Estimates, from a fitted model

# ML-estimated Debye temperature Θ_D [K]
Tc2IrO: 370
LaGa2P2: 340
NdSb$_{12}$Ir$_{4}$: 250
In$_{0.72}$Pb$_{0.28}$: 110
P2$_{1}$/m Sr$_{2}$HoB$_{2}$BrO$_{6}$: 360
YGePd: 300
EuPt$_{4}$In$_{12}$: 200
Y$_{3}$IrAl$_{3}$B$_{2}$: 430